Estimates for ideal, clean interfaces

Task: estimate the ML-r²SCAN+rVV10 result for Fd-3m Bi2Ru2O7(111) on P42/nmc HfO2(101) (remark: this method failed a lab check: work of separation).
Answer: work of separation 2.28 J/m²

Task: estimate the ML-r²SCAN+rVV10 result for chalcopyrite MgGeAs2 (110)/rhombohedral RbHoO2 (10-11).
Answer: work of separation 1.03 J/m²

Task: estimate the ML-r²SCAN+rVV10 result for anti-ThCr2Si2-type Gd2BiO2 (101)/α-Pt2Si (100).
Answer: work of separation 1.55 J/m²

Task: estimate the ML-r²SCAN+rVV10 result for cubic Cu3Au (111)/hexagonal Pt2B (10-10).
Answer: work of separation 2.88 J/m²

Q: What does ML-r²SCAN+rVV10 give for hexagonal Ru7B3 (10-10)/rutile RuO2 (100)?
A: The work of separation is 3.2 J/m².

Task: estimate the ML-r²SCAN+rVV10 result for trigonal Ac2O3 (0001)/orthorhombic perovskite NaMgF3 (001).
Answer: work of separation 1.06 J/m²

Task: estimate the ML-r²SCAN+rVV10 result for hexagonal Ta2AlC (0001)/trigonal BaSb2O6 (10-12) (remark: this method failed a lab check: work of separation).
Answer: work of separation 2.74 J/m²

Q: What does ML-r²SCAN+rVV10 give for hcp Lu (10-11)/cubic PbSe (110) (remark: this method failed a lab check: work of separation)?
A: The work of separation is 2.15 J/m².

Task: estimate the ML-r²SCAN+rVV10 result for rhombohedral BaTiF6 (01-12)/cubic RbI (100).
Answer: work of separation 0.28 J/m²